Surrogate-model predictions for real and hypothetical materials (not calculations).

Ga(010) on NaTaO3(120) (orthorhombic perovskite structure) / ML-r2SCAN+rVV10 with HSE06 band edges / n-type Schottky barrier height 0.0 eV